Calculated results with some random noise added

{"formula": "monoclinic hafnia", "case": "tungsten-lanthanum pair (W_Hf–La_Hf)", "xc": "approximate HSE06", "transition level above valence band (0/-1) [eV]": 3.56}